Rough figures, taken from calculations and perturbed at random.

The segregation energy with respect to a bulk site for the Ga dopant occupying Si site 1 in layer 2 of an amorphous Ti0.33(Si,Ge)0.67 contact to Si0.5Ge0.5 (2 Ge and 2 Si nearest neighbors, sample 2), according to approximate HSE06 + spin-orbit coupling, is about -0.02 eV.
The entry for B for Ge in plane 1 (site 5, with 4 Ti and 2 Ge as neighbours) at a contact of amorphous Ti0.50(Si,Ge)0.50 on Si0.5Ge0.5, wide sample 9 records the approximate r2SCAN (VASP, relaxed, force limit: 0.01, k points: 3) segregation energy with respect to a bulk site as about 0.39 eV.
With the approximate r2SCAN (VASP, relaxed) functional, the segregation energy with respect to a bulk site for P for Si in plane 3 (site 2, with 4 Si as neighbours) at a contact of amorphous Ti0.50Si0.50 on Si, sample 1 works out to about -0.36 eV.
Method: approximate HSE06 (VASP, unrelaxed, spin orbit: False); property: segregation energy with respect to a bulk site; structure: the indium dopant on germanium site 11 (surrounded by 4 Ti, 2 Ge and 1 Si) in an amorphous Ti0.50(Si,Ge)0.50 contact layer on Si0.5Ge0.5 (wide sample 4); value: about -0.9 eV.
This section concerns the As-doped a-Co0.50Si0.50/Si contact (sample 2, dopant on Si site 1 in plane 3, with 4 Si neighbors), whose segregation energy with respect to a bulk site in approximate r2SCAN (VASP, relaxed, k points: 6) is -0.60 eV.
The segregation energy with respect to a bulk site that approximate r2SCAN (VASP, relaxed) assigns to Sb for Si in plane 1 (site 3, with 4 Co and 2 Si as neighbours) at a contact of amorphous Co0.50Si0.50 on Si, sample 2 is about -1.20 eV.
Q: What is the approximate r2SCAN (VASP, relaxed) segregation energy with respect to a bulk site for the In-doped a-Ti0.33Si0.67/Si contact (sample 4, dopant on Si site 3 in plane 2, with 4 Si neighbors)? A: -0.42 eV.
